Surrogate-model predictions

Q: What does ML-estimated r2SCAN give for mobile interstitial Au with charge -1 in SiC (F-43m) (3C)?
A: The migration barrier is 1.88 eV.

Task: estimate the estimated r2SCAN result for the interstitial Co atom with charge +2 in Sc2O3 (Ia-3) (bixbyite).
Answer: migration barrier 1.53 eV

Task: estimate the ML-estimated r2SCAN result for Re interstitial, q = +3 in Si (diamond-cubic).
Answer: long-range migration barrier 1.61 eV

Q: What does surrogate r2SCAN give for Ti on the Zr site paired with a Zr vacancy in charge state -4 in ZrO2 (tetragonal)?
A: The hopping barrier for long-range diffusion is 2.95 eV.